Surrogate-model predictions for real and hypothetical materials

ML-r2SCAN+rVV10 predicts that La(111) on PtSi(111) (MnP structure) (remark: this method failed a lab check) has a work of separation W_sep of 3.28 J/m2.
ML-r2SCAN+rVV10 predicts that Mg(0001) on Mo-terminated SrMoO₃(001) (remark: this method failed a lab check) has a work of separation W_sep of 1.62 J/m2.
ML-r2SCAN+rVV10 predicts that Bi(0001) on MoB₂(101̄4) (remark: this method failed a lab check) has a work of separation W_sep of 1.16 J/m2.
ML-r2SCAN+rVV10 predicts that Ag(111) on PbF₂(111) (remark: this method failed a lab check) has a work of separation W_sep of 0.55 J/m2.
ML-r2SCAN+rVV10 predicts that TiAl(101) on YPO₄(100) (remark: this method failed a lab check) has a work of separation W_sep of 0.94 J/m2.
ML-r2SCAN+rVV10 predicts that Ir(111) on Sn-terminated Zr₂SnC(0001) (remark: this method failed a lab check) has a work of separation W_sep of 3.62 J/m2.
ML-r2SCAN+rVV10 predicts that Cd(0001) on HfO2(110) (polar orthorhombic hafnia structure) (remark: this method failed a lab check) has a work of separation W_sep of 0.85 J/m2.
ML-r2SCAN+rVV10 gives Sn(100) on BiOCl(001) (matlockite structure) (remark: this method failed a lab check) a work of separation W_sep of 0.30 J/m2.
ML-r2SCAN+rVV10 gives CuZn(110) on TiN(001) (remark: this method failed a lab check) a work of separation W_sep of 1.63 J/m2.
ML-r2SCAN+rVV10 predicts that K(110) on CaWO₄(112) (remark: this method failed a lab check) has a work of separation W_sep of 0.53 J/m2.
ML-r2SCAN+rVV10 gives Mg(0001) on Ta₂O₅(110) (remark: this method failed a lab check) a work of separation W_sep of 1.05 J/m2.
ML-r2SCAN+rVV10 gives AgMg(110) on LiTaO₃(101̄0) (remark: this method failed a lab check) a work of separation W_sep of 1.04 J/m2.
ML-r2SCAN+rVV10 gives Bi(0001) on BaF2(111) (fluorite structure) (remark: this method failed a lab check) a work of separation W_sep of 0.21 J/m2.
ML-r2SCAN+rVV10 predicts that W(110) on W₂C(111) (remark: this method failed a lab check) has a work of separation W_sep of 4.64 J/m2.
ML-r2SCAN+rVV10 gives Ni(111) on Hf-terminated HfB₂(0001) (remark: this method failed a lab check) a work of separation W_sep of 5.37 J/m2.
ML-r2SCAN+rVV10 predicts that Sr(111) on Pd₂Si(112̄1) (remark: this method failed a lab check) has a work of separation W_sep of 2.21 J/m2.